Surrogate-model predictions

Q: What does ML-predicted HSE06 give for fluorine replacing oxygen complexed with nitrogen in an interstitial position in monoclinic gallium(III) oxide?
A: The E_b (isolated defects minus complex) for F(O) (q = +1) + N(i) (q = -1) -> (F(O)-N(i)) (q = 0) is 1.13 eV.

Q: What does ML-estimated HSE06 give for F on N's site next to Lu on B's site in BN (space group F-43m)?
A: The E_b (isolated defects minus complex) for F(N) (q = -2) + Lu(B) (q = 0) -> (F(N)-Lu(B)) (q = -2) is 3.17 eV.

Task: estimate the surrogate HSE06 result for fluorine replacing oxygen complexed with sodium replacing hafnium in monoclinic hafnia.
Answer: E_b (isolated defects minus complex) for F(O) (q = +1) + Na(Hf) (q = -3) -> (F(O)-Na(Hf)) (q = -2) 1.41 eV

Q: What does ML-predicted HSE06 give for molybdenum replacing aluminum complexed with nickel in an interstitial position in rhombohedral LAO (remark: shallow levels aren't counted)?
A: The ε(3+/2+) − E_v is 2.73 eV.